Estimates, from a fitted model

Columns: ML-estimated isotropic shear modulus [GPa]; ML-estimated total thermal conductivity [W/(m K)]
KSrF3: 22.8 3.16
Ti3Si0.4Ge0.6C2: 133 32.0
GeSO6Se: 29.3 3.61
Ti3Al1.089Zn0.011C1.8: 122 32.0
CeC0.0374N0.8976: 69 10.9
In0.0475Fe0.9025O: 51 4.24
Eu2CaGa2O7: 61 3.93
Sc5Ru2C7: 116 13.9
MgIr: 75 102
Si2Br2O (Cmc2_1): 8.6 2.04
Pd3Bi2: 23.4 15.7
Ti6ScPC4: 136 21.7
GaC4N3: 7.3 6.3
Be2GeH2O5: 48.9 7.2
NbTaCo2O8 (P4_2/mnm): 99 3.73
CdIn2SiSb4: 23.5 3.35
P0.9958Se0.0042: 20.0 21.9
HfTe2MoO9: 33.0 1.44
Ni2O: 56 23.9
Li6Ga4Mo: 30.7 13.1
Mg0.9Ca0.1O: 114 10.7
ScGa12 (I4/mmm): 32.2 29.3
NbSe: 78 20.6
NiYb2: 16.5 4.00